Surrogate-model predictions for known or invented materials (not calculations):

When a ZnxCd1−xSe (x = 0.6875)/Ge1−xSnx (x = 0.09375) heterostructure, coherently strained to (001)-oriented Zn0.75Cd0.25Se is calculated with ML-HSE06+SOC (remark: this method failed a lab check), the valence-band edge of the first layer above that of the second layer is -1.5 eV.
We ran ML-HSE06+SOC on InAs/ZnSe on ZnS(001) (remark: this method failed a lab check) and found that its valence-band edge of the first layer above that of the second layer is 1.3 eV.
When an AlSb/InxAl1−xSb (x = 0.75) heterostructure, coherently strained to (110)-oriented InAs0.5625Sb0.4375 is calculated with ML-HSE06+SOC (remark: this method failed a lab check), the valence-band edge of the first layer above that of the second layer is -0.4 eV.
When an InxGa1−xSb (x = 0.25)/InxAl1−xSb (x = 0.3125) heterostructure, coherently strained to (001)-oriented GaSb is calculated with ML-HSE06+SOC (remark: this method failed a lab check), the valence-band edge of the first layer above that of the second layer is 0.3 eV.
When an InxGa1−xAs (x = 0.5)/In0.3125Al0.6875As0.6875P0.3125 heterostructure, coherently strained to (001)-oriented GaAs is calculated with ML-HSE06+SOC (remark: this method failed a lab check), the valence-band edge of the first layer above that of the second layer is 0.6 eV.
When an AlxGa1−xAs (x = 0.5625)/Al0.25Ga0.75As0.625Sb0.375 heterostructure, coherently strained to (001)-oriented In0.1875Ga0.8125As is calculated with ML-HSE06+SOC (remark: this method failed a lab check), the valence-band edge of the first layer above that of the second layer is -0.6 eV.
When Ge/CdS on GaSb(001) is calculated with ML-HSE06+SOC (remark: this method failed a lab check), the valence-band edge of the first layer above that of the second layer is 1.9 eV.
When an In0.375Al0.5625Ga0.0625As/AlAs heterostructure, coherently strained to (110)-oriented GaAs is calculated with ML-HSE06+SOC (remark: this method failed a lab check), the valence-band edge of the first layer above that of the second layer is 0.4 eV.
We ran ML-HSE06+SOC on Ge/Al0.5Ga0.5As0.6875Sb0.3125 on GaAs(001) (remark: this method failed a lab check) and found that its valence-band edge of the first layer above that of the second layer is 0.4 eV.
We ran ML-HSE06+SOC on an In0.5Al0.125Ga0.375As/In0.25Al0.75As0.8125Sb0.1875 heterostructure, coherently strained to (001)-oriented InAs (remark: this method failed a lab check) and found that its valence-band edge of the first layer above that of the second layer is 0.1 eV.
When a MgS1−xSex (x = 0.4375)/Zn0.8125Mg0.1875Se0.8125Te0.1875 heterostructure, coherently strained to (001)-oriented Si0.25Ge0.75 is calculated with ML-HSE06+SOC (remark: this method failed a lab check), the valence-band edge of the first layer above that of the second layer is -1.4 eV.
When an In0.75Al0.25As0.625Sb0.375/Zn0.5625Cd0.4375S0.9375Te0.0625 heterostructure, coherently strained to (001)-oriented In0.4375Al0.5625As0.4375P0.5625 is calculated with ML-HSE06+SOC (remark: this method failed a lab check), the valence-band edge of the first layer above that of the second layer is 1.7 eV.
When an InAs1−xPx (x = 0.875)/Hg0.375Zn0.3125Mg0.3125S0.875Te0.125 heterostructure, coherently strained to (001)-oriented In0.375Al0.625As is calculated with ML-HSE06+SOC (remark: this method failed a lab check), the valence-band edge of the first layer above that of the second layer is 0.5 eV.
When an InxGa1−xAs (x = 0.8125)/In0.75Ga0.25As0.5P0.5 heterostructure, coherently strained to (110)-oriented InAs is calculated with ML-HSE06+SOC (remark: this method failed a lab check), the valence-band edge of the first layer above that of the second layer is 0.1 eV.
When an In0.1875Al0.8125As0.0625P0.9375/AlxGa1−xP (x = 0.6875) heterostructure, coherently strained to (001)-oriented GaAs0.375P0.625 is calculated with ML-HSE06+SOC (remark: this method failed a lab check), the valence-band edge of the first layer above that of the second layer is 0.0 eV.
We ran ML-HSE06+SOC on an InxGa1−xAs (x = 0.375)/Al0.25Ga0.75As0.875Sb0.125 heterostructure, coherently strained to (001)-oriented InP (remark: this method failed a lab check) and found that its valence-band edge of the first layer above that of the second layer is -0.1 eV.